ML-DFT-r2SCAN predicts that Pt2IrLa3 (Cmmm, orthorhombic) has a resistivity times mean free path along worst axis of 17.7 ×10⁻¹⁶ Ω m².

ML-DFT-r2SCAN gives YRhAs2 (P4/nmm) a resistivity times mean free path along worst axis of 43.1 ×10⁻¹⁶ Ω m².

ML-DFT-r2SCAN gives In9Bi3Sr (C2/m, monoclinic) a resistivity times mean free path along worst axis of 22.6 ×10⁻¹⁶ Ω m².

ML-DFT-r2SCAN gives BaRhSn3 (Pmmm) a resistivity times mean free path along worst axis of 32.8 ×10⁻¹⁶ Ω m².

ML-DFT-r2SCAN predicts that In2RuFeSr6 (R-3, rhombohedral) has a resistivity times mean free path along worst axis of 70 ×10⁻¹⁶ Ω m².

ML-DFT-r2SCAN gives Cu7Ag (Fmmm) a resistivity times mean free path along worst axis of 7.8 ×10⁻¹⁶ Ω m².

ML-DFT-r2SCAN gives SiBIr10 (P3m1, trigonal) a resistivity times mean free path along worst axis of 11.5 ×10⁻¹⁶ Ω m².

ML-DFT-r2SCAN predicts that Pt6Mo3Be2MgHf4 (P-62c, hexagonal) has a resistivity times mean free path along worst axis of 38.9 ×10⁻¹⁶ Ω m².

ML-DFT-r2SCAN predicts that La2Au3Ti4Ga (P-4m2) has a resistivity times mean free path along worst axis of 62 ×10⁻¹⁶ Ω m².

ML-DFT-r2SCAN predicts that ScTiPt4Ga2 (P2/m) has a resistivity times mean free path along worst axis of 31.4 ×10⁻¹⁶ Ω m².

ML-DFT-r2SCAN gives Sc2Re (P6/mmm, hexagonal) a resistivity times mean free path along worst axis of 22.4 ×10⁻¹⁶ Ω m².

ML-DFT-r2SCAN gives Ir4WTa3 (Pmmm, orthorhombic) a resistivity times mean free path along worst axis of 10.7 ×10⁻¹⁶ Ω m².

ML-DFT-r2SCAN gives Cu10PdLa3 (Pmmm, orthorhombic) a resistivity times mean free path along worst axis of 24.7 ×10⁻¹⁶ Ω m².

ML-DFT-r2SCAN predicts that Fe5CaSi3 (Cmcm, orthorhombic) has a resistivity times mean free path along worst axis of 31.4 ×10⁻¹⁶ Ω m².

ML-DFT-r2SCAN gives Au2Ir10NiCo3Nb3 (I4/mmm, tetragonal) a resistivity times mean free path along worst axis of 43.0 ×10⁻¹⁶ Ω m².

ML-DFT-r2SCAN predicts that Al2PrLa2 (P4/mmm, tetragonal) has a resistivity times mean free path along worst axis of 26.2 ×10⁻¹⁶ Ω m².